Estimated by a model fitted to DFT

Formula & Functional & Ideal work of separation [J m⁻²] \\
\hline
ThSe₂(101) (Pnma) covered by BaSb₂O₆(112̄0) (P3̄1m) & ML-r2SCAN+rVV10 & 1.12 \\
Sr₃V₂O₈(011̄2) (R3̄m) covered by Bi₂Al₄O₉(010) (Pbam) & ML-r2SCAN+rVV10 & 0.75 \\